ErH2/AlGaN2(000-1) interface
functional: ML-DFT-r2SCAN
interface energy per unit area: 0.6 J/m2

Ca3Nb6O11 (P-3m1), O vacancy
functional: ML-DFT-HSE06
remark: further charges may be stable
(0/−1) defect level above the top of the valence band: 1.3 eV